A fitted model's guesses for known or invented materials (not simulated directly)

With ML-DD-RSH-CAM, we obtain for In on Zn's site in Cu2ZnSiTe3S in Cm (remark: further charges may be stable) a (0/1+) donor level above the valence band of 1.00 eV.

With ML-r2SCAN with HSE06 band edges, we obtain for an ErAu/Si (111) Schottky junction, with segregated La (remark: this method failed a lab check; 4f levels left out) an electron Schottky barrier of 0.34 eV.

Calculations on R3c Ag3AsSe3(11-20) on R-3m NaTmS2(10-14) with ML-r2SCAN+rVV10 (remark: this method failed a lab check) yield an ideal work of separation (W_sep) of 0.59 J m⁻².

With ML-DFT (r2SCAN), we obtain for Sc2TaPd9 in P4/mmm a free-carrier plasma frequency of 3.28 eV.